Estimated by a model fitted to DFT

β-gallia-structured Ga₂O₃(010) with a Na(110) overlayer was studied in ML-predicted r2SCAN+rVV10 (remark: this method failed a lab check: a work of adhesion's change between two substrates), where its work of interfacial separation per unit area equals 1.93 J/m^2.
Within ML-predicted r2SCAN+rVV10, Pm-3m SrHg(111) on Fm-3m Pt(100) is found to have an interface separation energy of 3.12 J/m^2.
B-terminated MgB₂(10−14) with a Fe(110) overlayer was studied in ML-predicted r2SCAN+rVV10 (remark: this method has passed no lab check, and failed one on pairs that react), where its work of interfacial separation per unit area equals 3.24 J/m^2.
Within ML-predicted r2SCAN+rVV10, ZrB₁₂(100)/Ag(111) is found to have an interface separation energy of 1.93 J/m^2.
ZnSe(110)/KTbS₂(10-14) was studied in ML-predicted r2SCAN+rVV10, where its interface separation energy equals 0.48 J/m^2.
Ti₂N(210)/CaCrO₄(101) was studied in ML-predicted r2SCAN+rVV10 (remark: this method failed a lab check: work of separation), where its interface separation energy equals 3.48 J/m^2.
Within ML-predicted r2SCAN+rVV10, YGe(111)/cubic SrZrO₃(110) (remark: this method failed a lab check: work of separation) is found to have an interface separation energy of 1.55 J/m^2.
TiSi-terminated Ti₅Si₃(10−11) with a Ti(0001) overlayer was studied in ML-predicted r2SCAN+rVV10 (remark: this method has passed no lab check, and failed one on pairs that react), where its work of interfacial separation per unit area equals 4.03 J/m^2.
I41/amd Mo2N(001) on Pnma AlO2H(100) was studied in ML-predicted r2SCAN+rVV10 (remark: this method failed a lab check: work of separation), where its interface separation energy equals 1.04 J/m^2.
Fm-3m YSe(100) on I41/amd ZrSiO4(110) was studied in ML-predicted r2SCAN+rVV10 (remark: this method failed a lab check: work of separation), where its interface separation energy equals 0.85 J/m^2.
Within ML-predicted r2SCAN+rVV10, MnPt(101)/BaMoO₃(100) is found to have an interface separation energy of 2.16 J/m^2.
Within ML-predicted r2SCAN+rVV10, Cu₃Au(111)/MgI₂(0001) (remark: this method failed a lab check: work of separation) is found to have an interface separation energy of 0.37 J/m^2.